Machine-learning estimates, not calculations

With estimated DFT-HSE06, we obtain for Se migration by the interstitial mechanism in Ge (space group Fd-3m) (diamond-cubic, charge +2) a migration barrier of 1.4 eV.
Calculations on hafnium diffusing interstitially in ZnS (space group F-43m) (zinc-blende, q=+4) with ML-estimated DFT-r2SCAN yield a migration barrier of 1.71 eV.
Calculations on the niobium–vacancy pair moving on the molybdenum sublattice in Mo with ML-DFT-r2SCAN yield a migration barrier of 1.51 eV.
Calculations on Ba migration by the vacancy mechanism in Rh (space group Fm-3m) (fcc, on Rh's site, paired with a vacancy of Rh) with ML-DFT-r2SCAN yield a migration barrier of 2.31 eV.
Calculations on the phosphorus–vacancy pair moving on the gallium sublattice in Ga2O3 (space group C2/m) (β-phase, q=-3) with ML-DFT-HSE06 yield a migration barrier of 3.29 eV.
Calculations on palladium diffusing interstitially in SnO (space group P4/nmm) (tetragonal, q=+1) with surrogate DFT-HSE06 yield a migration barrier of 0.66 eV.
Calculations on S migration by the interstitial mechanism in Y3Al5O12 (space group Ia-3d) (garnet, charge -2) with estimated DFT-r2SCAN yield a migration barrier of 1.2 eV.
Calculations on iron diffusing interstitially in Al2O3 (space group R-3c) (corundum, q=+1) with ML-predicted DFT-HSE06 yield a migration barrier of 2.63 eV.
With ML-DFT-r2SCAN, we obtain for Ni migration by the vacancy mechanism in Al (space group Fm-3m) (fcc, on Al's site, paired with a vacancy of Al) a migration barrier of 0.93 eV.
Calculations on Ni migration by the vacancy mechanism in GaSb (space group F-43m) (zinc-blende, on Ga's site, paired with a vacancy of Ga, charge 0) with ML-DFT-r2SCAN yield a migration barrier of 1.43 eV.
With surrogate DFT-HSE06, we obtain for Cu migration by the interstitial mechanism in HfO2 (space group P21/c) (monoclinic, charge 0) a migration barrier of 1.99 eV.
Calculations on hafnium diffusing interstitially in LaAlO3 (space group R-3c) (rhombohedral, q=+4) with ML-DFT-HSE06 yield a migration barrier of 2.3 eV.